Learned estimates of DFT results.

We ran ML-HSE06 on the (210) surface of Mg(IO3)2 (Pa-3) (from the bulk band edges) and found that its ionization potential is 8.44 eV.
We ran ML-r2SCAN on BaPtV2O8 (P-3) and found that its hole mass is 3.5 m_e.